These calculated values have been blurred a little, so none is exact

α-quartz SiO2, Ga_Si-N_O pair
functional: approximate HSE06
binding energy (positive if they attract) (between neutral defects): 2.01 eV

polar orthorhombic HfO2, Ta on the Hf site
functional: approximate HSE06
remark: some electrons of Ta_Hf(-4) may be the host's own; some electrons of Ta_Hf(-5) may be the host's own; Ta_Hf(-5) may not be converged
-4/-5 level relative to the VBM: 6.15 eV

β-Ga2O3 (C2/m), interstitial Li atom and one Fe atom in place of a host Ga atom on neighbouring sites
functional: approximate HSE06
binding energy (attraction positive) for Fe_Ga(-1) + Li_i(+1) → Fe_Ga–Li_i(0): 1.06 eV

wurtzite GaN, complex of magnesium in place of one gallium atom and a F_i interstitial
functional: approximate HSE06
remark: Mg_Ga–F_i can rearrange into a lower defect; F_i can rearrange into a lower defect
equilibrium binding energy at mid-gap: -0.11 eV